| formula | symmetry | system | theory | remark | result |
|---|---|---|---|---|---|
| tetragonal Gd₃InS₆ | I4mm | - | ML-r2SCAN | - | average electron effective mass 0.6 m_e |
| amorphous Si17Te83 | - | - | an ML model of a learned potential | - | density 5.0 g/cm³ |
| tetragonal Zr₅Cd₃ | P4/mmm | Cd_Zr + Zr_Cd antisite pair, charge: 0 | ML-r2SCAN | - | close anti-site pair energy 0.9 eV |
| tetragonal Co₅Sn₄SbTe₁₁ | I4/mmm | - | ML-rev-vdW-DF2 | - | E_form -0.1 eV/atom |
| AgZnTe | P213 | - | ML-r2SCAN+rVV10 | - | E_form -0.1 eV/atom |
| LaYO₃/NaSbO₃ on a (001) LaAlO₃ substrate | - | - | an ML model of a dielectric-dependent hybrid with spin–orbit coupling | this method failed a lab check | electron barrier from LaYO₃ into NaSbO₃ -3.8 eV |
| orthorhombic SrCa(SO₄)₂ | Amm2 | - | ML-DD-RSH-CAM with spin-orbit coupling | - | estimated E_g 10.5 eV |
| Zn2AlPS2 | F222 | - | ML-DD-RSH-CAM with spin-orbit coupling | - | estimated E_g 3.4 eV |
| orthorhombic Sr₂Cu₃O₅ | Cmmm | strontium vacancy (v_Sr) diffusion, ion charge: 2, path: the easiest | ML-r2SCAN on a learned potential's paths | - | diffusion barrier 2.7 eV |
| monoclinic Al₂Sn | P2₁ | - | ML-r2SCAN | - | plasma frequency 8.0 eV |
| Ag2ZnBr4 | Fd-3m | - | ML-r2SCAN | - | average electron effective mass 0.25 m_e |
| SnSe monolayer in contact with Ir (110) | - | - | ML-r2SCAN+rVV10 | - | work per unit area to rigidly separate the interface 3.8 J/m^2 |
| SrSnO₃/Na₀.₅K₀.₅SbO₃ on a (001) Ba₀.₅Pb₀.₅TiO₃ substrate | - | - | an ML model of a dielectric-dependent hybrid with spin–orbit coupling | this method failed a lab check | hole barrier from SrSnO₃ into K₀.₅Na₀.₅SbO₃ -0.1 eV |
| Fm-3m CdF2(110) on F-43m InP(110) | - | - | ML-r2SCAN+rVV10 | this method failed a lab check | W_sep 1.2 J/m^2 |
| monoclinic ZrVHgClO₅ | C2/m | at 300 K | ML-r2SCAN | - | k_L (no isotope scattering) 1.3 W m-1 K-1 |
| a-Sr₀.₆₁Zr₀.₃₉O₁.₃₉ | - | - | ML-r2SCAN with HSE06's shift | a learned potential made the glass; this method failed a lab check | estimated optical band gap (Tauc) 5.0 eV |
| monoclinic LiAg₇Rh₈S₁₆ | Cm | - | ML-r2SCAN | - | optical dielectric constant calculated with r2SCAN 13 |
| monoclinic C₄F₁₄Ni₄N₂Sn | P2₁/c | - | ML-r2SCAN+rVV10 | - | E_form -1.7 eV/atom |
| monoclinic Li₂Cu₂NpS₄(001) | C2/m | from the bulk band edges | ML-r2SCAN | - | ionization potential (IP) 4.3 eV |
| orthorhombic ZrCrSb | Pnma | chromium vacancy (v_Cr) diffusion, path: the easiest | ML-r2SCAN on a learned potential's paths | - | diffusion barrier 1.3 eV |
| Zn(TaO3)2·2H2O | P21/c | - | ML-r2SCAN+rVV10 | - | bulk modulus B 81 GPa |
| monoclinic Pr₂O₃ | C2/m | - | ML-PBE0 | 4f levels left out | estimated E_g 5.9 eV |
| monoclinic CuMg₈Cd₁₆Ge₇Se₃₂ | C2 | - | ML-HSE06 | - | estimated E_g 0.5 eV |
| cubic SrF₂ (110) on a tetragonal Ba₂ZrO₄ (001) substrate | - | - | ML-r2SCAN+rVV10 | this method failed a lab check | W_sep 0.8 J/m^2 |
| triclinic MnTiS₄ | P1 | at 300 K | ML-r2SCAN+rVV10 | - | k_L (no isotope scattering) 8 W m-1 K-1 |
| triclinic Mg₂Zr₃Al₂O₁₁ | P1̄ | - | ML-r2SCANh | - | ion-clamped dielectric constant 3.7 |
| a-Hf₀.₅₆P₀.₄Ge₀.₀₄O₂.₂ | - | - | ML-r2SCAN+rVV10 | a learned potential made the glass | modulus of elasticity 86 GPa |
| Mg₀.₅₆B₀.₂₃W₀.₂₁ metallic glass | - | - | ML-r2SCAN | a learned potential made the glass | formation energy E_f 0.2 eV/atom |
| tetragonal LaSc₂Pd₃ | P4/mmm | - | ML-r2SCAN | - | estimated E_g 0.0 eV |
| hexagonal Zr₂O | P6̄2m | - | ML-r2SCAN | - | plasma frequency 2.6 eV |
| monoclinic CoIr₃As₈ | P2/m | - | ML-r2SCAN | - | shear modulus G 106 GPa |
| Hf5CuIn3 | P63/mcm | - | ML-PBEsol | - | shear modulus G 60 GPa |